Machine-learning estimates for real and hypothetical materials (not simulated directly).

Al0.4375Ga0.5625As0.3125P0.6875/In0.25Ga0.75As on GaAs(001) / ML-HSE06 with spin–orbit coupling (remark: this method failed a lab check) / valence-band offset (Al0.4375Ga0.5625As0.3125P0.6875 minus In0.25Ga0.75As) -0.55 eV
junction between Si1−xGex (x = 0.8125) and Si0.78125Ge0.09375Sn0.125 on a (110) Si0.8125Ge0.1875 substrate / ML-HSE06 with spin–orbit coupling (remark: this method failed a lab check) / valence-band offset (Si0.1875Ge0.8125 minus Si0.78125Ge0.09375Sn0.125) 0.26 eV
junction between Hg0.125Zn0.375Mg0.5S0.4375Se0.5625 and ZnxMg1−xS (x = 0.125) on a (110) GaAs substrate / ML-HSE06 with spin–orbit coupling (remark: this method failed a lab check) / valence-band offset (Hg0.125Zn0.375Mg0.5S0.4375Se0.5625 minus Zn0.125Mg0.875S) 1.00 eV
junction between CdS and ZnxCd1−xS (x = 0.5625) on a (001) InP substrate / ML-HSE06 with spin–orbit coupling (remark: this method failed a lab check) / valence-band offset (CdS minus Zn0.5625Cd0.4375S) -0.21 eV
junction between In0.375Al0.625As0.25Sb0.75 and In0.25Al0.4375Ga0.3125Sb on a (001) GaSb substrate / ML-HSE06 with spin–orbit coupling (remark: this method failed a lab check) / valence-band offset (In0.375Al0.625As0.25Sb0.75 minus In0.25Al0.4375Ga0.3125Sb) -0.24 eV
In0.4375Ga0.5625As0.9375Sb0.0625/In0.75Al0.25As on InP(001) / ML-HSE06 with spin–orbit coupling (remark: this method failed a lab check) / valence-band offset (In0.4375Ga0.5625As0.9375Sb0.0625 minus In0.75Al0.25As) 0.15 eV
GaAs0.3125Sb0.6875/InP on GaAs(001) / ML-HSE06 with spin–orbit coupling (remark: this method failed a lab check) / valence-band offset (GaAs0.3125Sb0.6875 minus InP) 1.13 eV
junction between In0.375Al0.1875Ga0.4375As and InP on a (110) InP substrate / ML-HSE06 with spin–orbit coupling (remark: this method failed a lab check) / valence-band offset (In0.375Al0.1875Ga0.4375As minus InP) 0.39 eV